## MnCrTiC (P4/nmm)
ML-r²SCAN, quasi-harmonic to first order results
direction-averaged linear expansion coefficient α<sub>L</sub>(300 K) computed with the r2SCAN functional: 8.4 ppm/K

## film of WSe<sub>2</sub>(0001) on CaP(10-10)
ML-r²SCAN+rVV10 with HSE06 band edges results
valence band offset of WSe<sub>2</sub> with respect to CaP: -0.78 eV

## InSb/InAs<sub>1−x</sub>P<sub>x</sub> (x = 0.8125) on InP(001)
ML-HSE06 with spin–orbit coupling results
remark: this method failed a lab check
conduction band offset of InAs<sub>0.1875</sub>P<sub>0.8125</sub> with respect to InSb: -0.15 eV

## Tl<sub>4</sub>Ta<sub>3</sub>SrBr<sub>8</sub>Cl<sub>4</sub>F<sub>9</sub> (10-1) surface (Cc)
ML-r²SCAN+rVV10 results
specific surface energy: 0.18 J/m²

## Ga<sub>6</sub>Ti<sub>18</sub>RbC<sub>9</sub>O<sub>6</sub> (P-31m)
ML-r2SCAN results
modulus of rigidity (G): 63 GPa

## film of crystalline Ti<sub>3</sub>MnN<sub>4</sub> on a-Al<sub>2</sub>O<sub>3</sub>
ML-r2SCAN results
remark: a learned potential made the glass
unrelaxed W<sub>sep</sub>: 1.19 J/m²

## film of Ta(100) on BaMg<sub>2</sub>P<sub>2</sub>(10-11)
ML-r²SCAN+rVV10 results
remark: this method failed a lab check
work of separation W<sub>sep</sub>: 1.55 J/m²

## CuZn(110) on top of Li-terminated LiAlO<sub>2</sub>(101)
ML-r²SCAN+rVV10 with HSE06 band edges results
n-SBH: 2.87 eV